Rough figures, taken from calculations and perturbed at random.

Question: For C on O's site next to La on Al's site in alpha-Al2O3 (R-3c) (remark: the host may rearrange around C_O–La_Al(+2)), what is the metastable (3+/2+) triple donor level below the conduction band in approximate HSE06? Answer: 6.7 eV.
The approximate HSE06 prediction for the metastable (0/-) acceptor level below the conduction band of the (Si_In–O_i) defect complex in c-indium sesquioxide is 0.8 eV.
According to approximate HSE06, the metastable (0/-) acceptor level below the conduction band for the (Mg_Ti–Mg_Ti) defect complex in tetragonal strontium titanium oxide (I4/mcm, #140) (remark: sensitive to the host's soft mode; the perfect host can distort, which the reference lacks; the host may rearrange around Mg_Ti–Mg_Ti(0)) equals 2.34 eV.
Question: For a vacancy of O next to a vacancy of Si in HfSiO4 (I41/amd) (remark: v_O–v_Si can rearrange into a lower defect), what is the metastable (0/-) acceptor level below the conduction band in approximate HSE06? Answer: 4.81 eV.
With exchange and correlation described by approximate HSE06, the metastable (3-/4-) transition level below the conduction band for the (C_O–Mg_Hf) defect complex in ordered Hf0.5Zr0.5O2 (Pc, #7, ordered alloy) is 1.68 eV.
Going by approximate HSE06, the metastable (2+/+) double donor level below the conduction band for C on O's site next to Sr on Zr's site in monoclinic ZrO2 (P21/c) should be 1.8 eV.
Approximate HSE06 puts the metastable (5+/4+) transition level below the conduction band for the (C_O–H_i) defect complex in ordered Hf0.5Zr0.5O2 (Pc, #7, ordered alloy) at about 2.27 eV.
Next is the (Ti_Zr–O_i) defect complex in monoclinic zirconium oxide, where approximate HSE06 puts the metastable (-/2-) double acceptor level below the conduction band at about 3.2 eV.
For the metastable (4+/3+) transition level below the conduction band for the (C_O–Cl_O) defect complex in beta-gallia (C2/m, #12), the approximate HSE06 value is 2.5 eV.
[approximate HSE06] The metastable (-/2-) double acceptor level below the conduction band for the (O_As–V_As) defect complex in ZB gallium(III) arsenide (remark: O_As–v_As(-2) can rearrange into a lower defect; the host may rearrange around O_As–v_As(-2); O_As–v_As can rearrange into a lower defect) is about 0.6 eV.
